Co4MoWO12 in P21/c by ML-HSE06 => estimated band gap 2.37 eV
La2Sc2O in P4/mmm by ML-HSE06 => estimated band gap 0.00 eV
Ag8GeTe6 in Pmn21 by ML-DD-r2SCANH with spin-orbit coupling => estimated band gap 0.69 eV
Ba2Au2SbAs in P-6m2 by ML-HSE06 => estimated band gap 0.00 eV